{"formula": "SrCe₆Mg", "sg": "C2/m", "xc": "ML-r2SCAN meta-GGA", "resistivity times mean free path [×10⁻¹⁶ Ω m²]": 30.8}